Learned estimates of DFT results for possibly hypothetical materials (not calculations)

When Nb3C2 in C2/m is calculated with ML-HSE, the estimated band gap is 0.0 eV. When AgCuZn2F8 in Cmmm is calculated with ML-HSE, the estimated band gap is 2.0 eV.